ML estimates for real and hypothetical materials (not simulated directly)

ML-r2SCAN run on Ti20Sn2C10N3 (space group I-42m) finished: ε″ (interband, 0.5 eV) = 59
ML-r2SCAN run on intermetallic Mg8Ir4Ag (space group Fd-3m) finished: ε″ (interband, 0.5 eV) = 78
ML-r2SCAN run on ordered Sr0.5Ca0.5ReSn2 (space group Amm2) finished: ε″ (interband, 0.5 eV) = 37.3
ML-r2SCAN run on intermetallic Sc2In17 (space group R-3m) finished: ε″ (interband, 0.5 eV) = 202
ML-r2SCAN run on lead platinum silicide Pb5Pt6Si (space group Immm) finished: ε″ (interband, 0.5 eV) = 80
ML-r2SCAN run on La6Y10V3Si10P6 (space group P-3m1) finished: ε″ (interband, 0.5 eV) = 24.3
ML-r2SCAN run on Pr5AgPd2N39 (space group Pmn21) finished: ε″ (interband, 0.5 eV) = 5.9
ML-r2SCAN run on CoPdBi2 (space group Pm) finished: ε″ (interband, 0.5 eV) = 68
ML-r2SCAN run on Zr2TiZn3FeTe5 (space group Pmm2) finished: ε″ (interband, 0.5 eV) = 15.5
ML-r2SCAN run on intermetallic La3RhAl3Bi2 (space group P-62m) finished: ε″ (interband, 0.5 eV) = 17.6
ML-r2SCAN run on intermetallic Sc3Zn (space group Immm) finished: ε″ (interband, 0.5 eV) = 50
ML-r2SCAN run on intermetallic Ti8FeAg3 (space group P4/mmm) finished: ε″ (interband, 0.5 eV) = 46
ML-r2SCAN run on zirconium platinum germanide ZrPt7Ge2 (space group I4/mmm) finished: ε″ (interband, 0.5 eV) = 25.7
ML-r2SCAN run on ZrNbC (space group Pmmn) finished: ε″ (interband, 0.5 eV) = 43.6
ML-r2SCAN run on La2RuZn (space group P21/m) finished: ε″ (interband, 0.5 eV) = 71
ML-r2SCAN run on intermetallic Mg14RuPt (space group Cmmm) finished: ε″ (interband, 0.5 eV) = 106
ML-r2SCAN run on titanium zinc carbide Ti3ZnC4 (space group I4/mmm) finished: ε″ (interband, 0.5 eV) = 40.3
ML-r2SCAN run on intermetallic YbPd (space group Pnma) finished: ε″ (interband, 0.5 eV) = 68
ML-r2SCAN run on Ca4SiAgAs6Au8 (space group Pm) finished: ε″ (interband, 0.5 eV) = 30.2
ML-r2SCAN run on Si2Ni5Ir6Pd3 (space group Cmm2) finished: ε″ (interband, 0.5 eV) = 149
ML-r2SCAN run on CoZnTl (space group P4mm) finished: ε″ (interband, 0.5 eV) = 53
ML-r2SCAN run on Sr2Pt2GaMg (space group P4mm) finished: ε″ (interband, 0.5 eV) = 42.0
ML-r2SCAN run on intermetallic Cu5Au (space group C2/m) finished: ε″ (interband, 0.5 eV) = 40.8
ML-r²SCAN+rVV10 run on neodymium magnesium sulfide Nd6MgS8 (space group Fm-3m) finished: ε″ (interband, 0.5 eV) = 7.2
ML-r2SCAN run on EuPd4F12 (space group Im-3) finished: ε″ (interband, 0.5 eV) = 4.7
ML-r2SCAN run on Ti10Cu3Sb3 (space group P-62m) finished: ε″ (interband, 0.5 eV) = 55
ML-r2SCAN run on intermetallic Ce8In2Ga (space group C2/m) finished: ε″ (interband, 0.5 eV) = 87
ML-r²SCAN+rVV10 run on yttrium silver selenide Y6AgSe5 (space group C2/m) finished: ε″ (interband, 0.5 eV) = 41.4
ML-r2SCAN run on Ta6TeN (space group P-31c) finished: ε″ (interband, 0.5 eV) = 64
ML-r2SCAN run on intermetallic Ba2Au6NbGa (space group R-3m) finished: ε″ (interband, 0.5 eV) = 55
ML-r²SCAN+rVV10 run on ordered NdSb0.8As0.2 (space group P4_1) finished: ε″ (interband, 0.5 eV) = 6.6
ML-r2SCAN run on intermetallic ZrAu4In (space group Cmmm) finished: ε″ (interband, 0.5 eV) = 19.7